Estimates for ideal, clean interfaces

## Fm-3m Ni(100) on Pna21 BiInO3(100)
surrogate r2SCAN+rVV10 results
remark: this method failed a lab check: work of separation
work of separation: 2.01 J/m²